Machine-learning estimates, not calculations

When Cu migration by the interstitial mechanism in GaP [F-43m] (zinc-blende, charge +2) is calculated with ML-HSE, the migration barrier is 0.61 eV. When the Na<sub>i</sub>–F<sub>i</sub> complex in α-quartz SiO<sub>2</sub> is calculated with ML-estimated HSE (remark: shallow levels aren't counted), the ε(0/-2) − E<sub>v</sub> is 7.52 eV. We ran ML-estimated HSE on La<sub>i</sub> migration in bixbyite Sc<sub>2</sub>O<sub>3</sub> (charge state +3) and found that its migration barrier is 2.28 eV. We ran ML-predicted HSE on the F<sub>i</sub>–Hf<sub>Ga</sub> complex in monoclinic InGaZnO<sub>4</sub> [P2/m] (ordered arrangement of the alloy atoms) and found that its binding energy of the complex ((Hf<sub>Ga</sub>–F<sub>i</sub>)[0] formed from Hf<sub>Ga</sub>[+1] + F<sub>i</sub>[-1], > 0 is attractive) is 0.78 eV. When the Ti<sub>Ca</sub>–Cl<sub>F</sub> complex in cubic CaF<sub>2</sub> [Fm-3m] is calculated with ML-HSE, the binding energy of the complex ((Cl<sub>F</sub>–Ti<sub>Ca</sub>)[+2] formed from Cl<sub>F</sub>[0] + Ti<sub>Ca</sub>[+2], > 0 is attractive) is 1.06 eV. When the W<sub>Al</sub>–Ta<sub>Al</sub> complex in wurtzite AlN [P6<sub>3</sub>mc] is calculated with estimated HSE, the binding energy of the complex (neutral pair from neutral constituents, > 0 is attractive) is 1.26 eV. When F on As's site next to F on As's site in CuAu-I ordered InGaAs2 [P-4m2] (an ordered alloy) is calculated with surrogate HSE, the binding energy of the complex ((F<sub>As</sub>–F<sub>As</sub>)[+1] formed from F<sub>As</sub>[0] + F<sub>As</sub>[+1], > 0 is attractive) is 1.11 eV. We ran surrogate HSE on the Br<sub>O</sub>–Be<sub>Al</sub> complex in alpha-Al<sub>2</sub>O<sub>3</sub> [R-3c] (remark: shallow levels aren't counted) and found that its ε(0/-2) − E<sub>v</sub> is 7.89 eV. When the Cl<sub>i</sub>–F<sub>O</sub> complex in monoclinic Ga<sub>2</sub>O<sub>3</sub> is calculated with ML-predicted HSE, the binding energy of the complex (neutral pair from neutral constituents, > 0 is attractive) is 1.82 eV. When the Cu<sub>i</sub>–Mo<sub>Al</sub> complex in B3 AlAs is calculated with surrogate HSE, the binding energy of the complex ((Mo<sub>Al</sub>–Cu<sub>i</sub>)[+2] formed from Mo<sub>Al</sub>[+1] + Cu<sub>i</sub>[+1], > 0 is attractive) is -0.05 eV. When interstitial vanadium diffusion in 3C-SiC (charge state +1) is calculated with estimated r²SCAN, the migration barrier is 2.84 eV. We ran surrogate HSE on the Si<sub>Ge</sub>–S<sub>O</sub> complex in α-quartz GeO<sub>2</sub> [P3<sub>1</sub>21] and found that its binding energy of the complex ((S<sub>O</sub>–Si<sub>Ge</sub>)[+3] formed from S<sub>O</sub>[+2] + Si<sub>Ge</sub>[0] + h⁺, > 0 is attractive) is -0.1 eV. When Mn<sub>i</sub> migration in orthorhombic Si<sub>2</sub>N<sub>2</sub>O (charge state +2) is calculated with ML-predicted r²SCAN, the migration barrier is 0.44 eV. We ran estimated HSE on the Mn<sub>i</sub>–Mn<sub>i</sub> complex in Si-I and found that its binding energy of the complex (neutral pair from neutral constituents, > 0 is attractive) is 1.13 eV. When the Cr<sub>i</sub>–Hf<sub>Zr</sub> complex in monoclinic ZrO<sub>2</sub> is calculated with ML-predicted HSE, the binding energy of the complex ((Hf<sub>Zr</sub>–Cr<sub>i</sub>)[-1] formed from Hf<sub>Zr</sub>[0] + Cr<sub>i</sub>[-1], > 0 is attractive) is 0.07 eV. When the Mn<sub>i</sub>–Se<sub>O</sub> complex in A-La<sub>2</sub>O<sub>3</sub> is calculated with surrogate HSE (remark: shallow levels aren't counted), the ε(+8/+7) − E<sub>v</sub> is 0.2 eV. We ran ML-estimated HSE on the Nb<sub>B</sub>–Ag<sub>B</sub> complex in h-BN [P6<sub>3</sub>/mmc] and found that its binding energy of the complex ((Ag<sub>B</sub>–Nb<sub>B</sub>)[-2] formed from Ag<sub>B</sub>[-2] + Nb<sub>B</sub>[0], > 0 is attractive) is 1.02 eV. When Se migration by the vacancy mechanism in CdTe [F-43m] (zinc-blende, on Te's site, paired with a vacancy of Te, charge -2) is calculated with ML-r²SCAN, the migration barrier is 1.92 eV. When the Zn<sub>Y</sub>–P<sub>O</sub> complex in C-type Y<sub>2</sub>O<sub>3</sub> is calculated with ML-HSE (remark: shallow levels aren't counted), the ε(0/-1) − E<sub>v</sub> is 3.07 eV. When the V<sub>Hf</sub>–Y<sub>Hf</sub> complex in monoclinic HfZrO<sub>4</sub> [Pc] (ordered arrangement of the alloy atoms) is calculated with ML-HSE (remark: shallow levels aren't counted), the ε(+1/0) − E<sub>v</sub> is 0.74 eV. When P on Ge's site next to interstitial Ge in diamond-cubic Ge [Fd-3m] is calculated with estimated HSE, the binding energy of the complex (neutral pair from neutral constituents, > 0 is attractive) is 0.8 eV. When the Sn<sub>Zn</sub>–C<sub>Zn</sub> complex in zinc-blende ZnSe [F-43m] is calculated with ML-predicted HSE, the binding energy of the complex ((C<sub>Zn</sub>–Sn<sub>Zn</sub>)[0] formed from C<sub>Zn</sub>[0] + Sn<sub>Zn</sub>[0], > 0 is attractive) is 1 eV. We ran ML-estimated r²SCAN on W<sub>i</sub> migration in wurtzite BeO (charge state +2) and found that its migration barrier is 2.26 eV. We ran estimated HSE on the Fe<sub>i</sub>–C<sub>O</sub> complex in baddeleyite-type HfO<sub>2</sub> (remark: shallow levels aren't counted) and found that its E<sub>c</sub> − ε(+2/+1) is 3.15 eV. We ran estimated HSE on the V<sub>Ga</sub>–Sn<sub>Ga</sub> complex in zinc-blende GaSb [F-43m] and found that its binding energy of the complex (Fermi energy at the valence band edge, > 0 is attractive) is 0.28 eV. We ran estimated r²SCAN on migration of the Nb<sub>Ta</sub>–V<sub>Ta</sub> pair in rock-salt TaC and found that its migration barrier is 4.94 eV. When migration of the Al<sub>Si</sub>–V<sub>Si</sub> pair in C54 TiSi<sub>2</sub> is calculated with surrogate r²SCAN, the migration barrier is 1.09 eV. When the Ni<sub>i</sub>–Y<sub>Ga</sub> complex in wurtzite GaN is calculated with surrogate HSE (remark: shallow levels aren't counted), the ε(+2/+1) − E<sub>v</sub> is 0.85 eV. When Ru<sub>i</sub> migration in zinc-blende InP (charge state +2) is calculated with ML-predicted r²SCAN, the migration barrier is 1.29 eV. We ran surrogate r²SCAN on migration of the Mn<sub>N</sub>–V<sub>N</sub> pair in rock-salt TiN and found that its migration barrier is 3.53 eV. We ran ML-estimated HSE on Hf on Mg's site next to La on Mg's site in MgO [Fm-3m] and found that its binding energy of the complex ((Hf<sub>Mg</sub>–La<sub>Mg</sub>)[0] formed from Hf<sub>Mg</sub>[0] + La<sub>Mg</sub>[+1] + e⁻, > 0 is attractive) is 0.66 eV. When Ge on Zn's site next to Si on Zn's site in zinc-blende ZnS [F-43m] is calculated with surrogate HSE (remark: shallow levels aren't counted), the ε(+4/+2) − E<sub>v</sub> is 0.75 eV.